Predictions of a model fitted to DFT for possibly hypothetical materials (not calculations):

Within ML-DFT-r2SCAN, CsKZnF4 (space group P1) is found to have a phonon free energy Fph(200 K) of 8 meV/atom.